Estimated by a model fitted to DFT

surrogate r2SCAN+rVV10 run on cubic Mo(111)/cubic CuAu3(100) finished: work of separation = 3.8 J/m²
surrogate r2SCAN+rVV10 run on hexagonal Ti3Al(0001)/hexagonal LaCu2(0001) finished: work of separation = 3.5 J/m²
surrogate r2SCAN+rVV10 run on trigonal Sc2C(01-11)/orthorhombic FeAl6(100) finished: work of separation = 2.4 J/m²
surrogate r2SCAN+rVV10 run on cubic AgI(110)/cubic Ca3SnO(110) finished: work of separation = 1.5 J/m²